ML estimates for possibly hypothetical materials (not calculations)

Crystal; Method; Remark; Estimated gap with tail states [eV]
amorphous Si₀.₅₁Al₀.₃₉Ta₀.₁O₁.₈₅₅; ML-r2SCAN meta-GGA; a learned potential made the glass; 4.05